| Compound | Space group | Method | Workfunction [eV] |
|---|---|---|---|
| PtSmTi$_{2}$(121) slab | Immm | ML-DFT (r2SCAN) | 3.46 |